These calculated values have been blurred a little, so none is exact

compound; symmetry; system; method; remark; result
monoclinic HfO2; -; Mg_Hf-W_Hf complex; approximate HSE06; the host may rearrange around Mg_Hf–W_Hf(+2); E(+2/0) − E_VBM 0.85 eV
4H-SiC; -; Ge on Si's site next to a vacancy of Si; approximate HSE06; Ge_Si–v_Si can rearrange into a lower defect; -1/-2 charge-state transition energy above the VBM 2.28 eV
β-Ga2O3; C2/m; 1NN complex of one C atom in place of a host O atom with C on the O sublattice; approximate HSE06; "C_O–C_O(+6) may not be converged; C_O–C_O(+4) may not be converged; the host may rearrange around C_O–C_O(+4); the host may rearrange around C_O–C_O(+6)"; +6/+4 charge-state transition energy above the VBM 0.91 eV